Surrogate-model predictions

{"compound": "film of ScPO4(110) on CaAl4O7(110)", "method": "estimated r²SCAN+rVV10", "work of separation [J/m²]": 1.88}
{"compound": "film of Si2N2O(010) on ZnGeO3(0001)", "method": "estimated r²SCAN+rVV10", "work of separation [J/m²]": 2.16}
{"compound": "film of Tb(10-10) on TiSb2(110)", "method": "estimated r²SCAN+rVV10", "work of separation [J/m²]": 2.67}
{"compound": "film of Pt3Ge(101) on Mo5Si3(110)", "method": "estimated r²SCAN+rVV10", "work of separation [J/m²]": 4.09}
{"compound": "Pnnm Pd2B(010) on P4/nmm CuMnAs(100)", "method": "estimated r²SCAN+rVV10", "work of separation [J/m²]": 2.28}
{"compound": "film of AlInAs2(112) [zincblende (110)] on RuAs2(010)", "method": "estimated r²SCAN+rVV10", "work of separation [J/m²]": 0.93}
{"compound": "film of IrO2(100) on BaAg2(112)", "method": "estimated r²SCAN+rVV10", "work of separation [J/m²]": 2.72}
{"compound": "P6/mmm NdGa2(0001) on Pm-3m VIr3(100)", "method": "estimated r²SCAN+rVV10", "work of separation [J/m²]": 4.21}